According to ML-r²SCAN, La$_{4}$Hf$_{3}$Mg$_{2}$GeO$_{16}$ [No. 14] has a static dielectric constant of 24.7. At the ML-r2SCAN+rVV10 with HSE06 band edges level, a RhSi(100) contact to LiAlGe(110) (remark: this method failed a lab check) shows a barrier height Φ$_{Bn}$ of 0.26 eV. At the ML-r2SCAN+rVV10 level, NiZrF$_{8}$ (nickel zirconium fluoride) [No. 2] shows a modulus of elasticity in shear of 22.6 GPa. At the ML-HSE06 + spin-orbit coupling level, In0.4375Al0.4375Ga0.125As/Al0.5Ga0.5As0.5Sb0.5 on GaAs(001) (remark: this method failed a lab check) shows a VBM of In$_{0.4375}$Al$_{0.4375}$Ga$_{0.125}$As relative to Al$_{0.5}$Ga$_{0.5}$As$_{0.5}$Sb$_{0.5}$ of -0.52 eV. At the ML-r2SCAN+rVV10 with HSE06 band edges level, a film of Cu$_{2}$ZnSiTe$_{4}$(001) on CuInS$_{2}$(101), coincidence cell 2 shows a VBM of Cu$_{2}$ZnSiTe$_{4}$ relative to CuInS$_{2}$ of 0.79 eV. At the ML-r2SCAN+rVV10 level, amorphous Sb43Ge12Te33Se12 (remark: a learned potential made the glass) shows a density of 5.73 g/cm³. At the ML-HSE06 + spin-orbit coupling level, a Cd$_{x}$Mg$_{1-x}$S (x = 0.0625)/Al$_{0.75}$Ga$_{0.25}$As$_{0.6875}$Sb$_{0.3125}$ heterostructure on Si$_{0.75}$Ge$_{0.25}$(001) (remark: this method failed a lab check) shows a CBM of Al$_{0.75}$Ga$_{0.25}$As$_{0.6875}$Sb$_{0.3125}$ relative to Cd$_{0.0625}$Mg$_{0.9375}$S of -0.10 eV. At the ML-r2SCAN with HSE06 band edges level, a vacant S site (VS) in AgAlS$_{2}$ (silver aluminum sulfide) [No. 33] (under the most favorable growth conditions for the defect) (remark: further charges may be stable) shows a ΔH$_{f}$ (E$_{F}$ = E$_{VBM}$ + E$_{g}$/2) of 2.18 eV. According to ML-r2SCAN with HSE06 band edges, Se on the La site (SeLa) in La$_{4}$N$_{2}$Se$_{3}$ [No. 15] (under the most favorable growth conditions for the defect) (remark: further charges may be stable) has a ΔH$_{f}$ (E$_{F}$ = E$_{VBM}$ + E$_{g}$/2) of 3.69 eV. According to ML-r2SCAN with HSE06 band edges, a N atom occupying a Te lattice site (NTe) in BaGeTeO$_{6}$ [No. 188] (under the most favorable growth conditions for the defect) (remark: further charges may be stable) has a ΔH$_{f}$ (E$_{F}$ = E$_{VBM}$ + E$_{g}$/2) of 6.19 eV. At the ML-RPBE level, the (21-1) face of Co$_{3}$Pd$_{5}$ intermetallic [No. 10] shows an OH adsorption energy (RPBE) of 0.13 eV. According to ML-r²SCAN, SrCa$_{2}$Al$_{4}$O$_{9}$ (strontium calcium aluminum oxide) [No. 167] has a static dielectric constant of 11.1. According to ML-HSE06, LiRa$_{2}$B$_{5}$O$_{10}$ [No. 20] has a predicted E$_{gap}$ of 6.16 eV. According to ML-r2SCAN+rVV10 with HSE06 band edges, Ama2 Sr2SnS4(010) on F-43m DyNiSb(110) (remark: 4f levels left out) has a VBM of Sr$_{2}$SnS$_{4}$ relative to DyNiSb of -2.44 eV. According to ML-r2SCAN+rVV10, ZnSc2Se4 [Fd-3m] has a m$_{e}$* of 0.223 m₀. At the ML-HSE06 + spin-orbit coupling level, GaAs0.9375P0.0625/Al0.8125Ga0.1875Sb on Al0.5Ga0.5Sb(001) (remark: this method failed a lab check) shows a CBM of Al$_{0.8125}$Ga$_{0.1875}$Sb relative to GaAs$_{0.9375}$P$_{0.0625}$ of 1.26 eV.